Q: What does ML-r2SCAN give for ZnY$_2$Se$_4$ [Cmcm, orthorhombic]?
A: The energy separation ΔE to the next valence band is 0.012 eV.

Q: What does ML-r²SCAN+rVV10 give for BaNa4Te3 [P4/mmm]?
A: The electron effective mass in the ab plane is 0.42 mₑ.

Task: estimate the ML-r2SCAN result for Ba2Nb2O7 [Cmcm].
Answer: 12 component of the elastic stiffness tensor in Voigt notation 61 GPa

Q: What does ML-r2SCAN give for ZnNH$_2$F [Pmm2, orthorhombic]?
A: The energy distance from the lowest conduction band to the next is 3.09 eV.

Task: estimate the ML-r²SCAN+rVV10 result for a film of MgI$_2$(0001) on AlF$_3$(0001).
Answer: shortest nearest-neighbor distance across the interface 3.27 Å

Q: What does ML-r2SCAN give for Sn$_2$PdCuMg [P4/nmm, tetragonal]?
A: The plasmonic quality factor −ε$_1$/ε$_2$ at 633 nm is 0.69.

Q: What does ML-r²SCAN shifted to the HSE06 gap give for Cs2HgPdF6 [Fm-3m]?
A: The refractive index in the long-wavelength limit is 1.81.

Q: What does ML-r2SCAN give for TiZnTl$_2$S$_4$ [I$\bar{4}$, tetragonal]?
A: The highest infrared intensity among the vibrational modes is 1223 km/mol.